Approximate values from a learned model for materials that may not exist.

Within ML-r2SCAN meta-GGA, a neutral vacant Pd site in In2Ga4Pd3Se4S8 (space group R3m) (under palladium-rich conditions) is found to have a formation energy of 1.36 eV.
Within ML-r2SCAN meta-GGA, a-HfSiSe (atomic ratio Hf:Si:Se = 9:11:80) (remark: a learned potential made the glass) is found to have a static dielectric constant of 8.7.
D03 LaMg3 (110) on a monoclinic Ta6S (100) substrate, coincidence cell 2 was studied in ML-r2SCAN+rVV10 (remark: this method failed a lab check), where its work of separation equals 2.58 J/m².
monolayer BiOCl on RuO2(110) was studied in ML-r2SCAN+rVV10 with HSE06 band edges (remark: this method failed a lab check), where its electron barrier equals 0.52 eV.
TaTi9Sn2N6 (space group Immm) was studied in ML-r2SCAN meta-GGA, where its formation energy equals -1.37 eV/atom.
Cs8U4Au3S24F9 (space group Fmmm) was studied in ML-r2SCAN+rVV10 (remark: without LO-TO splitting), where its highest zone-center phonon equals 588 cm-1.
Within ML-r2SCAN meta-GGA, Y4RuAu3 (space group Immm) is found to have a plasma frequency of 4.29 eV.
Within ML-r2SCAN on a learned potential's paths, O diffusion via vacancies in Ac2CuO4 (space group I4/mmm) (ion charge: -2, path: the easiest) is found to have a migration barrier of 0.77 eV.
AgCu2Se3 (space group Cc) was studied in ML-r2SCAN meta-GGA, where its formation energy equals -0.12 eV/atom.
an Y36NbW5O72(212) slab (space group P-1) was studied in ML-r2SCAN+rVV10, where its work function equals 5.64 eV.
Ca2CrCeO6 (space group P-1) was studied in ML-r2SCAN+U, where its formation energy equals -3.05 eV/atom.
CaNi5As3 (space group Cmcm) was studied in ML-r2SCAN meta-GGA, where its shear modulus equals 54 GPa.
P42/nmc HgI2(001) on P21/c As2S3(010) was studied in ML-r2SCAN+rVV10 (remark: this method failed a lab check), where its work of separation equals 0.20 J/m².
Within ML-r2SCAN+rVV10 with HSE06 band edges, monolayer MoTe2 on NiSi2(110) (remark: this method failed a lab check) is found to have an electron barrier of 0.81 eV.
NiMg30MnO32 (space group P4/mmm) was studied in ML-r2SCAN meta-GGA, where its mean lattice thermal conductivity with one isotope of each element at 300 K by the Boltzmann equation in r2SCAN equals 33 W/(m K).
Fe2O(SbO4) (space group C2/c) was studied in ML-r2SCAN+U and PBEsol+U, where its electronic permittivity equals 7.93.
Within ML-r2SCAN meta-GGA, Ba2AlGe (space group Cm) is found to have a shear modulus of 14.5 GPa.
Within ML-r2SCAN meta-GGA, a-Hf25.9Al6.9Sn1.7O65.5 (remark: a learned potential made the glass) is found to have a static dielectric constant of 17.0.
Within ML-HSE06+SOC, In0.6875Al0.3125As0.25Sb0.75/GaSb on In0.018Ga0.982As(110) (remark: this method failed a lab check) is found to have a hole barrier from the first layer into the second of -0.07 eV.
CsCuThSeS2 (space group P-1) was studied in ML-r2SCAN meta-GGA, where its hole mass equals 2.17 m_e.
Sb2S3 (antimony sulfide) (space group P2_1/m) was studied in ML-r2SCAN meta-GGA, where its shear modulus equals 11.9 GPa.
A neutral vacant Pt site in GdY3Pt2O2 (space group I4) (under platinum-rich conditions) was studied in ML-r2SCAN meta-GGA, where its formation energy equals 2.24 eV.
half-Heusler ZrPtPb was studied in ML-r2SCAN meta-GGA (remark: without LO-TO splitting), where its highest zone-center phonon equals 175 cm-1.
Within ML-r2SCAN+rVV10, HgSi2O6 (space group C2/c) is found to have a shear modulus of 24.7 GPa.